ordered Ca0.25Sr0.75TiO3 in Pm; ML-r2SCAN+U; estimated volume deformation potential of the minimum direct band gap: -1.7 eV
Ge20H12Ca3N2O12 in P-1; ML-r2SCAN+rVV10; estimated volume deformation potential of the minimum direct band gap: 2.4 eV
Y2RuSe4 in P-1; ML-r2SCAN; estimated volume deformation potential of the minimum direct band gap: 0.7 eV
TlSrVO4 in Pnma; ML-r2SCAN; estimated volume deformation potential of the minimum direct band gap: 2.2 eV
AcTlO3 in Pnma; ML-r2SCAN; estimated volume deformation potential of the minimum direct band gap: -2.6 eV
FeAsTe3 in C2/m; ML-r2SCAN+rVV10; estimated volume deformation potential of the minimum direct band gap: 1.1 eV
Ti4VCd4Ni2O18 in Cmcm; ML-r2SCAN+U; estimated volume deformation potential of the minimum direct band gap: -1.1 eV
MgMnSc4S8 in R3m; ML-r2SCAN; estimated volume deformation potential of the minimum direct band gap: 3.0 eV
Tl2NaCrF6 in Fm-3m; ML-r2SCAN+U; estimated volume deformation potential of the minimum direct band gap: -0.5 eV
Sm2AlGa3Mo3O15 in P21; ML-r2SCAN (remark: 4f levels left out); estimated volume deformation potential of the minimum direct band gap: 0.4 eV
Ca2SnCrO6 in P-1; ML-r2SCAN+U; estimated volume deformation potential of the minimum direct band gap: -0.5 eV
AuCrO4 in P-1; ML-r2SCAN+U; estimated volume deformation potential of the minimum direct band gap: 0.4 eV
GdMg2O4 in C2/c; ML-r2SCAN; estimated volume deformation potential of the minimum direct band gap: -2.5 eV
AuCrSe2 in R3m; ML-r2SCAN; estimated volume deformation potential of the minimum direct band gap: -0.2 eV
CsTl(SO4)2 in P-3; ML-r2SCAN; estimated volume deformation potential of the minimum direct band gap: -1.1 eV
Ba8H6O5Ca in C2/c; ML-r2SCAN+rVV10; estimated volume deformation potential of the minimum direct band gap: 1.5 eV